Estimated by a model fitted to DFT

At the ML-r2SCAN+rVV10 level, the interface between Al(001) and CaWO4(112) (scheelite structure) (remark: this method failed a lab check: a work of adhesion's change between two substrates) shows an interface separation energy of 0.62 J/m2.
According to ML-r2SCAN+rVV10, Pnma IrSi(011) on I4/m Nb5Te4(100) has a work of separation per unit area of 1.33 J/m2.
At the ML-r2SCAN+rVV10 level, P63/mmc MoS2(0001) on R-3 NiTiO3(0001) shows a work of separation per unit area of 0.64 J/m2.
According to ML-r2SCAN+rVV10, Ti5Si3(10-10) on a NiSi(111) substrate has a work of separation per unit area of 4.38 J/m2.
At the ML-r2SCAN+rVV10 level, Au2O3(010) on a KErS2(0001) substrate shows a work of separation per unit area of 0.81 J/m2.
According to ML-r2SCAN+rVV10, SrHg(110) on an Au(100) substrate has a work of separation per unit area of 2.3 J/m2.
At the ML-r2SCAN+rVV10 level, the interface between Ce(111) and PtSi(111) (MnP structure) (remark: this method has passed no lab check, and failed one on pairs that react) shows an interface separation energy of 3.2 J/m2.
At the ML-r2SCAN+rVV10 level, the interface between Cr(110) and HfC(110) (rock salt structure) (remark: this method has passed no lab check, and failed one on pairs that react) shows an interface separation energy of 4.77 J/m2.
At the ML-r2SCAN+rVV10 level, AlN(10-10) on a TiS2(0001) substrate shows a work of separation per unit area of 0.79 J/m2.
At the ML-r2SCAN+rVV10 level, YPt2(110) on a CaTiO3(001) substrate (remark: this method failed a lab check: work of separation) shows a work of separation per unit area of 1.75 J/m2.
At the ML-r2SCAN+rVV10 level, AuZn(100) on a TaB2(10-11) substrate shows a work of separation per unit area of 2.43 J/m2.
According to ML-r2SCAN+rVV10, Fm-3m ScB12(110) on Im-3m Na(111) has a work of separation per unit area of 1.71 J/m2.
According to ML-r2SCAN+rVV10, LaGa2(10-12) on a Gd2BiO2(001) substrate has a work of separation per unit area of 2.18 J/m2.
According to ML-r2SCAN+rVV10, Pnma Pt3Ge2(100) on Cmcm TiSi2(021) has a work of separation per unit area of 3.13 J/m2.
According to ML-r2SCAN+rVV10, MoSi2(001) on a MgTa2O6(100) substrate (remark: this method failed a lab check: work of separation) has a work of separation per unit area of 1.38 J/m2.
At the ML-r2SCAN+rVV10 level, P63/mmc Tm(10-10) on Pm-3m HfRu(110) shows a work of separation per unit area of 3.28 J/m2.
According to ML-r2SCAN+rVV10, Pm-3m HfIr3(100) on Pa-3 CuS2(100) has a work of separation per unit area of 3.58 J/m2.
According to ML-r2SCAN+rVV10, Ba2OTe(001) on a BaTiF6(10-10) substrate has a work of separation per unit area of 0.29 J/m2.
At the ML-r2SCAN+rVV10 level, MgAg(100) on a ZrAl3(001) substrate shows a work of separation per unit area of 2.11 J/m2.
At the ML-r2SCAN+rVV10 level, TiTc(100) on a Cu3Al(100) substrate shows a work of separation per unit area of 3.56 J/m2.
According to ML-r2SCAN+rVV10, Cu3TaSe4(100) on a GaAs(100) substrate has a work of separation per unit area of 0.99 J/m2.
According to ML-r2SCAN+rVV10, NbGe2(0001) on a ThSe(100) substrate has a work of separation per unit area of 2.07 J/m2.
According to ML-r2SCAN+rVV10, Ta2C(10-10) on a BAs(100) substrate (remark: this method failed a lab check: work of separation) has a work of separation per unit area of 4.08 J/m2.
According to ML-r2SCAN+rVV10, Pt2B(0001) on a Ba3SiO5(110) substrate (remark: this method failed a lab check: work of separation) has a work of separation per unit area of 1.4 J/m2.